Machine-learning estimates, not calculations

lithium iodide (110) [Fm$\bar{3}$m]/lanthanum indate (001) [Pnma] interface by surrogate r2SCAN+rVV10 → interface separation energy 1.22 J m⁻²
Pm-3n V3Sn(100) on P-3m1 Pr2O2S(0001) by surrogate r2SCAN+rVV10 (remark: this method failed a lab check: work of separation) → interface separation energy 1.67 J m⁻²